{"compound": "amorphous S66Y34 oxynitride with 19% N", "method": "ML-r2SCAN", "remark": "a learned potential made the glass", "ΔE_form [eV per atom]": -2.4}
{"compound": "TaRuSi", "space_group": "Pnma", "method": "ML-r2SCAN", "predicted band-gap energy [eV]": 0.0}
{"compound": "monoclinic As1 La4 S1 Te2", "space_group": "P2/m", "system": "neutral vacant S site (Va_S), S-rich", "method": "ML-r2SCAN+rVV10", "formation enthalpy [eV]": 5.5}
{"compound": "amorphous Fe0.71B0.13Co0.09Ta0.07", "method": "ML-r2SCAN", "remark": "a learned potential made the glass; the modulus is about 15% above a fully relaxed glass's", "elastic modulus (E) [GPa]": 163}